Estimates, from a fitted model

Columns: ML-estimated c lattice parameter [Å]; ML-estimated Debye θ [K]
K2YbMo6Cl18 (space group R-3) is 14.84 160
TbMgCu (space group P-62m) is 3.730 240
K3Yb0.95Dy0.05V2O8 (space group P-3m1) is 7.97 350
DyGa2.98Ge0.02 (space group P6_3/mmc) is 8.14 270
RbAuO (space group I4/mmm) is 5.84 150
YFe0.8Ru0.2AsO0.63F0.37 (space group P4/nmm) is 11.37 320
CaLiP (space group P63/mmc) is 7.47 500
HfCoSi (space group P-62c) is 4.729 380
Nd3MgInSe7 (space group P6_3) is 6.66 230
CuInV2Se6 (space group P-31c) is 10.08 200
Nb2AgN (space group P6_3/mmc) is 14.66 320
BeGeTiO6 (space group P-31c) is 7.40 630
ErIr9Cr4Si6 (space group P4_2/nmc) is 6.38 360
Ba2.95Ca0.05Dy4O9 (space group R3) is 24.21 350
SrMg2As2S8 (space group R-3) is 14.13 280
AlCdCsF6 (space group P-31c) is 7.84 290